Neither calculated nor measured, every value below is a machine-learned model's estimate of what the named method would find. Some random noise has been added.

Next is one Ga atom in place of a host Si atom at the boundary between Si(001) and a film of V3Ir (remark: an idealized interface), where surrogate r2SCAN puts the bulk-to-interface transfer energy (dopant energy at the best interface site minus that in the semiconductor) at -0.7 eV.
Based on surrogate r2SCAN, the best-site segregation energy (interface minus semiconductor interior) for one Li atom in an interstitial position at the Si(110) face beneath a layer of NbGe2 (remark: an idealized interface) is estimated at -0.9 eV.
In this work, the pair binding energy for the nearest-neighbour pair of a single As atom replacing O and the La_Zr substitutional defect in ZrO2 (remark: all defects neutral) at the surrogate HSE06 level is about 0.67 eV.
As for cuprite Cu2O containing an extra Pt atom between lattice sites and an extra Ti atom between lattice sites as nearest neighbours, the pair binding energy (neutral charge states, negative if unbound) with surrogate HSE06 comes out at 1.9 eV.
Applied to Pt3Sn(111) on PbO(001) (litharge structure) with 6.3 atoms/nm² of O trapped beneath the film (remark: not checked against measurements), surrogate r2SCAN gives the relaxed separation energy per unit area as about 0.3 J/m2.
Evaluating the pair binding energy (neutral charge states, negative if unbound) for the Ag_Ca substitutional defect adjacent to N occupying one F site in CaF2 (Fm-3m) with surrogate HSE06 gives 1.5 eV.
